Formula  Method  Remark  Work of adhesion Wad for rigid separation [J m-2]
largely disordered LuZn/a-ZrO₂ stack  ML-r2SCAN  a learned potential made the glass  4.37
BeMg/a-HfSiO₄ stack, with 7 interfacial O atoms per nm²  ML-r2SCAN  a learned potential made the glass  2.45
crystalline Zr₃Nb/a-SiO₂ stack  ML-r2SCAN  a learned potential made the glass  3.28
HfSi/a-ZrO₂ stack  ML-r2SCAN  a learned potential made the glass  2.73
IrLa on amorphous ZrO2  ML-r2SCAN  a learned potential made the glass  3.12
Tl₃Ni/a-Al₂O₃ stack  ML-r2SCAN  a learned potential made the glass  0.28
largely disordered Tl₃Ni/a-Al₂O₃ stack  ML-r2SCAN  a learned potential made the glass  0.38
W3Mn on amorphous HfO2  ML-r2SCAN  a learned potential made the glass  2.99
Al₃Mg/a-Al₂O₃ stack, with 2 interfacial O atoms per nm²  ML-r2SCAN  a learned potential made the glass  2.10
largely disordered AlIr/a-ZrO₂ stack  ML-r2SCAN  a learned potential made the glass  3.27
Y on amorphous ZrO2 with 2 O/nm² between them  ML-r2SCAN  a learned potential made the glass  5.00
TiY/a-HfO₂ stack, with 2 interfacial O atoms per nm²  ML-r2SCAN  a learned potential made the glass  4.02